Estimates from a network trained on simulations for real and hypothetical materials (not simulated directly)

ML-DFT (r2SCAN) run on Ti₃Mo/a-HfSiO₄ interface, interfacial oxygen 2 nm⁻² (remark: a learned potential made the glass) finished: unrelaxed work of separation = 2.64 J/m^2